Machine-learning estimates, not calculations

Task: estimate the surrogate r²SCAN+rVV10 result for Fddd TiGe2(001) on P-3m1 SiTe2(10-10).
Answer: work of separation 1.23 J/m²

Task: estimate the surrogate r²SCAN+rVV10 result for a cubic AgI(111)A/cubic Be₂C(111) junction.
Answer: work of separation 0.45 J/m²